Surrogate-model predictions

With surrogate HSE06, we obtain for the La_Ti substitutional defect and the Al-on-Sr substitution side by side in tetragonal SrTiO3 a binding energy of the pair in charge state 0 of 0.37 eV.
Calculations on interstitial Co next to interstitial Si in zinc-blende SiGe (an ordered alloy) with ML-estimated HSE06 yield a binding energy of the pair in charge state 0 of 0.87 eV.